compound & symmetry & system & method & remark & result \\
\hline
cubic NaIBr$_{4}$ & Fm-3 & - & ML-r2SCAN+rVV10 & - & spin-orbit-corrected formation energy per atom -0.61 eV/atom \\
MnRuIrSi & F-43m & - & ML-r2SCAN & - & cohesive energy including spin-orbit coupling 5.71 eV/atom \\
hexagonal Mg$_{3}$RhZn$_{2}$Ga$_{3}$ & P-62m & - & ML-r2SCAN & - & 650 nm reflectance 66.5 % \\
tetragonal ScTa$_{9}$Al$_{7}$Fe$_{3}$Au$_{14}$ & P4mm & - & ML-r2SCAN & - & λ × ρ$_{0}$ 21.6 ×10⁻¹⁶ Ω m² \\
orthorhombic Zn$_{2}$SiO$_{4}$ & Fddd & - & ML-r2SCAN & - & hole-polaron binding energy E$_{b}$ 289 meV \\
tetragonal Ag$_{2}$TaNbO$_{6}$ & P4mm & - & ML-r2SCAN shifted to the HSE06 gap & - & photovoltaic efficiency limit of a 0.5 μm film from direct optical transitions 1.0 % \\
monoclinic Ca(SCN)$_{2}$ & C2/c & Ho$_\text{Ca}$ center & ML-HSE06 & further charges may be stable; 4f levels left out & (1+/0) level's depth below the conduction band minimum 1.30 eV \\
BaAl2TeO6 & C2/c & - & ML-r2SCAN & - & elastic stiffness constant C$_{33}$ 160 GPa \\